At the ML-r2SCAN+D3 level, amorphous S34As33Se31Ga2 (remark: a learned potential made the glass) shows an energy of formation per atom of -0.04 eV per atom.

According to ML-r2SCAN+D3, amorphous Se67Ga33 (remark: a learned potential made the glass) has an energy of formation per atom of -0.46 eV per atom.

At the ML-r2SCAN meta-GGA level, amorphous Al0.5Si0.4Sc0.1O1.32N0.25 (remark: a learned potential made the glass) shows an energy of formation per atom of -2.76 eV per atom.

According to ML-r2SCAN meta-GGA, amorphous SiO2–Ta2O5–Al2O3 (50.7 mol% SiO2, 24.6 mol% Ta2O5, 24.6 mol% Al2O3) (remark: a learned potential made the glass) has an energy of formation per atom of -2.98 eV per atom.

At the ML-r2SCAN+D3 level, amorphous As56Se27Ge15S2 (remark: a learned potential made the glass) shows an energy of formation per atom of 0.01 eV per atom.

According to ML-r2SCAN meta-GGA, amorphous Ga2O3–MgO–TiO2 (25 mol% Ga2O3, 42.5 mol% MgO, 32.5 mol% TiO2) (remark: a learned potential made the glass) has an energy of formation per atom of -2.69 eV per atom.

According to ML-r2SCAN+D3, amorphous Ge23Si16Te43Se18 (remark: a learned potential made the glass) has an energy of formation per atom of -0.04 eV per atom.

At the ML-r2SCAN+D3 level, amorphous Te44As39Se10Ge7 (remark: a learned potential made the glass) shows an energy of formation per atom of 0.09 eV per atom.

According to ML-r2SCAN+D3, amorphous S39Se34Ge27 (remark: a learned potential made the glass) has an energy of formation per atom of -0.18 eV per atom.

At the ML-r2SCAN meta-GGA level, a-Si–Mg–Ti–O–N (21.3 at.% Si, 15.8 at.% Mg, 2.4 at.% Ti, 55.8 at.% O and 4.8 at.% N) (remark: a learned potential made the glass) shows an energy of formation per atom of -2.78 eV per atom.

According to ML-r2SCAN+D3, amorphous Ga15Se72Te13 (remark: a learned potential made the glass) has an energy of formation per atom of -0.14 eV per atom.

According to ML-r2SCAN meta-GGA, amorphous Si0.95Mg0.05O1.06N0.59 (remark: a learned potential made the glass) has an energy of formation per atom of -2.13 eV per atom.

According to ML-r2SCAN+D3, amorphous As54Te34Ga12 (remark: a learned potential made the glass) has an energy of formation per atom of 0.01 eV per atom.

At the ML-r2SCAN meta-GGA level, amorphous Si61Al21La18 oxide (remark: a learned potential made the glass) shows an energy of formation per atom of -3.11 eV per atom.

At the ML-r2SCAN+D3 level, amorphous Se48Ge23Ga16As13 (remark: a learned potential made the glass) shows an energy of formation per atom of -0.25 eV per atom.

At the ML-r2SCAN meta-GGA level, amorphous Sc2O3–GeO2–Ta2O5 (37.9 mol% Sc2O3, 48.5 mol% GeO2, 13.6 mol% Ta2O5) (remark: a learned potential made the glass) shows an energy of formation per atom of -2.95 eV per atom.

At the ML-r2SCAN meta-GGA level, amorphous Al2O3-Ga2O3 (molar ratio 88:12) (remark: a learned potential made the glass) shows an energy of formation per atom of -3.00 eV per atom.

According to ML-r2SCAN meta-GGA, amorphous Si0.52Mg0.48O1.03N0.33 (remark: a learned potential made the glass) has an energy of formation per atom of -2.44 eV per atom.

According to ML-r2SCAN meta-GGA, amorphous Ge0.6Sr0.34Mg0.06O0.8N0.53 (remark: a learned potential made the glass) has an energy of formation per atom of -1.83 eV per atom.

At the ML-r2SCAN+D3 level, amorphous Se63S18Ge11Sb8 (remark: a learned potential made the glass) shows an energy of formation per atom of -0.06 eV per atom.

At the ML-r2SCAN+D3 level, amorphous Se53Si27Ge20 (remark: a learned potential made the glass) shows an energy of formation per atom of -0.21 eV per atom.

According to ML-r2SCAN+D3, amorphous Se40As35S16Si9 (remark: a learned potential made the glass) has an energy of formation per atom of -0.14 eV per atom.

According to ML-r2SCAN meta-GGA, amorphous Ru74Ti20La6 oxide (remark: a learned potential made the glass) has an energy of formation per atom of -2.05 eV per atom.

At the ML-r2SCAN meta-GGA level, amorphous Si0.88Sc0.12O1.44N0.34 (remark: a learned potential made the glass) shows an energy of formation per atom of -2.57 eV per atom.